Properties predicted by machine learning for possibly hypothetical materials:

Calculations on the (100) surface of BaCoPuO5 [C2/c] with ML-r2SCAN+U yield an estimated gap at face of 0.9 eV. Calculations on the (40-3) surface of monoclinic S1 Se2 Y2 [C2/m] with ML-DFT (r2SCAN) yield an estimated gap at face of 1.7 eV. With ML-r2SCAN+rVV10, we obtain for the (100) surface of tetragonal Al2 Hg1 S4 [I-4] an estimated gap at face of 1.7 eV. With ML-r2SCAN+rVV10, we obtain for the (010) surface of monoclinic O1 Sb4 Sr3 [P2₁/c] an estimated gap at face of 0.4 eV. With ML-r2SCAN+rVV10, we obtain for the (11-1) surface of monoclinic O9 S3 Te4 Zr8 [C2/m] an estimated gap at face of 0.5 eV. Calculations on the (102) surface of monoclinic O5 P2 [P2₁] with ML-DFT (r2SCAN) yield an estimated gap at face of 4.4 eV. With ML-r2SCAN+U, we obtain for the (10-1) surface of monoclinic Cs2 F10 H4 Rh1 [P2₁/c] an estimated gap at face of 0.6 eV. With ML-r2SCAN+rVV10, we obtain for the (100) surface of orthorhombic Hg1 Mg1 S2 [Pmn2₁] an estimated gap at face of 1.4 eV. Calculations on the (100) surface of triclinic F10 La2 Xe1 [P-1] with ML-r2SCAN+U+rVV10 yield an estimated gap at face of 3.1 eV. With ML-DFT (r2SCAN), we obtain for the (100) surface of orthorhombic Mg1 N2 Si1 [Pna2₁] an estimated gap at face of 2.5 eV. Calculations on the (100) surface of Sr2MnAl2Si3O12(OH) [P21/m] with ML-r2SCAN+U yield an estimated gap at face of 1.5 eV. Calculations on the (110) surface of tetragonal Ge1 O32 Ti15 [P-4m2] with ML-DFT (r2SCAN) yield an estimated gap at face of 2.3 eV. Calculations on the (10-10) surface of hexagonal In1 S7 Sn1 Y3 [P6₃] with ML-DFT (r2SCAN) yield an estimated gap at face of 1.4 eV. Calculations on the (01-12) surface of LiTmTe2 [R-3m] with ML-r2SCAN+rVV10 (remark: 4f levels left out) yield an estimated gap at face of 1.2 eV. Calculations on the (10-2) surface of triclinic C₄H₁₄Si₂Se₂Ba₁₀P₂U₂ [P-1] with ML-r2SCAN+rVV10 yield an estimated gap at face of 1.1 eV. Calculations on the (010) surface of orthorhombic Co2 F2 O3 Te1 [Pnma] with ML-r2SCAN+U yield an estimated gap at face of 3.4 eV. With ML-r2SCAN+rVV10, we obtain for the (010) surface of monoclinic Al1 Au1 Cd1 Te3 [Cm] an estimated gap at face of 0.6 eV. Calculations on the (112) surface of tetragonal Au1 I3 Tl1 [I4/mmm] with ML-r2SCAN+rVV10 yield an estimated gap at face of 0.6 eV. Calculations on the (100) surface of orthorhombic O4 P1 Rh1 [Pnma] with ML-DFT (r2SCAN) yield an estimated gap at face of 0.6 eV. With ML-DFT (r2SCAN), we obtain for the (0001) surface of hexagonal Ba1 Bi2 O6 [P6₃/mcm] an estimated gap at face of 1.7 eV. With ML-DFT (r2SCAN), we obtain for the (131) surface of CaSn(PO4)2 [C2/c] an estimated gap at face of 3.5 eV. With ML-DFT (r2SCAN), we obtain for the (100) surface of monoclinic As4 Ca1 H6 O16 Tl2 [P2₁] an estimated gap at face of 4.0 eV. With ML-r2SCAN+rVV10, we obtain for the (101) surface of tetragonal In2 S4 Te1 [I4/m] an estimated gap at face of 1.8 eV. With ML-DFT (r2SCAN), we obtain for the (001) surface of orthorhombic Ba2 O4 Sn1 [Cmce] an estimated gap at face of 3.2 eV.